- P63/mmc Ti (10-10) contact on P21/m HfS3 (001): ML-r²SCAN+rVV10 with HSE06 band edges (remark: this method failed a lab check) Ec − EF at the interface -0.04 eV
- R3m NiS(10-11) on P-3c1 Mg4Nb2O9(0001): ML-r²SCAN+rVV10 with HSE06 band edges (remark: this method failed a lab check) Ec − EF at the interface 3.54 eV
- Pm-3m HoRh (110) contact on Pnma SrTa2O6 (100): ML-r²SCAN+rVV10 with HSE06 band edges (remark: this method failed a lab check; 4f levels left out) Ec − EF at the interface 0.23 eV
- P-6m2 WN(0001) on I4/m XeIF7(112): ML-r²SCAN+rVV10 with HSE06 band edges (remark: this method failed a lab check) Ec − EF at the interface 1.71 eV
- Pm-3m NiAl(110) on R-3m RbTmO2(10-14): ML-r²SCAN+rVV10 with HSE06 band edges (remark: this method failed a lab check; 4f levels left out) Ec − EF at the interface 2.10 eV
- P63/mmc C (0001) contact on Fm-3m PbS (110): ML-r²SCAN+rVV10 with HSE06 band edges (remark: this method failed a lab check) Ec − EF at the interface 0.20 eV
- Fm-3m Fe3Si(110) on Fm-3m CaTe(100): ML-r²SCAN+rVV10 with HSE06 band edges (remark: this method failed a lab check) Ec − EF at the interface 0.54 eV
- Pm-3m ZrIr3 (111) contact on 4H SiC (11-20): ML-r²SCAN+rVV10 with HSE06 band edges (remark: this method failed a lab check) Ec − EF at the interface 1.72 eV
- Fm-3m DyH2 (111) contact on P-62m SrAs (10-10): ML-r²SCAN+rVV10 with HSE06 band edges (remark: this method failed a lab check; 4f levels left out) Ec − EF at the interface -0.19 eV
- P63/mmc Ta3AlC2 (0001) contact on Pnma YScO3 (001): ML-r²SCAN+rVV10 with HSE06 band edges (remark: this method failed a lab check) Ec − EF at the interface 2.09 eV
- I4/mmm TiGa3 (101) contact on F-43m GaN (100): ML-r²SCAN+rVV10 with HSE06 band edges (remark: this method failed a lab check) Ec − EF at the interface 0.91 eV
- Fm-3m TiN (100) contact on C2/c Al2Ge2O7 (11-1): ML-r²SCAN+rVV10 with HSE06 band edges (remark: this method failed a lab check) Ec − EF at the interface 0.84 eV
- P4/mmm TaRu (111) contact on F-43m AlSb (110): ML-r²SCAN+rVV10 with HSE06 band edges (remark: this method failed a lab check) Ec − EF at the interface 0.92 eV
- P4/mmm Ba2Nb5O9 (001) contact on P-62m CaAgAs (10-10): ML-r²SCAN+rVV10 with HSE06 band edges (remark: this method failed a lab check) Ec − EF at the interface 0.14 eV
- Pm-3m ScAl3(110) on P-4m2 CdZnTe2(100) [zincblende (110)], fit 2: ML-r²SCAN+rVV10 with HSE06 band edges (remark: this method failed a lab check) Ec − EF at the interface 0.65 eV
- P-3m1 ZrTe2 (0001) contact on P21/c HfO2 (10-1): ML-r²SCAN+rVV10 with HSE06 band edges (remark: this method failed a lab check) Ec − EF at the interface 3.43 eV
- P-6m2 MoP(10-10) on F-43m InAs(110): ML-r²SCAN+rVV10 with HSE06 band edges (remark: this method failed a lab check) Ec − EF at the interface -0.48 eV
- P6/mmm VB2 (10-12) contact on P21/c Sr2B2O5 (001): ML-r²SCAN+rVV10 with HSE06 band edges (remark: this method failed a lab check) Ec − EF at the interface 1.63 eV
- P42/mnm MoO2 (100) contact on Pnma YCuS2 (101): ML-r²SCAN+rVV10 with HSE06 band edges (remark: this method failed a lab check) Ec − EF at the interface 1.83 eV
- I41/amd Sn (110) contact on Fm-3m Rb2S (110), coincidence cell 3: ML-r²SCAN+rVV10 with HSE06 band edges (remark: this method failed a lab check) Ec − EF at the interface 0.81 eV
- P63/mmc Pr(0001) on P21 HfZrO4(10-2) [ferroelectric hafnia (210)]: ML-r²SCAN+rVV10 with HSE06 band edges (remark: this method failed a lab check; 4f levels left out) Ec − EF at the interface 1.01 eV
- P6/mmm LaCu2(0001) on R-3m CdCl2(0001): ML-r²SCAN+rVV10 with HSE06 band edges (remark: this method failed a lab check) Ec − EF at the interface 0.32 eV
- R-3m Bi(01-12) on Fm-3m RbBr(100): ML-r²SCAN+rVV10 with HSE06 band edges (remark: this method failed a lab check) Ec − EF at the interface 2.55 eV
- P-62m Pt2Ge (10-11) contact on P42/mnm CoF2 (101): ML-r²SCAN+rVV10 with HSE06 band edges (remark: this method failed a lab check) Ec − EF at the interface 2.79 eV